Estimates, from a fitted model

ML-estimated bulk modulus [GPa]:
Zn0.74Fe0.18Mg0.048Sr0.032Al1.99O4 211
Ni12Yb 173
InGeSe3 38.2
ZrNa3F7 39.8
Co2Ba3O6 104
Fe3P0.45S0.55 150
WSiO4 170
SeO (selenium monoxide) 18.6
RbK4IO6 40.1
Bi8Te3PdO22 82
Ca3Rb4H10 21.3
SrAs2 41.6
Sr2C 32.3
Sr0.9Tb2.1Pd4 88
Lu2MnS3.05O0.95 86
Ag0.3Li2.7P 39.2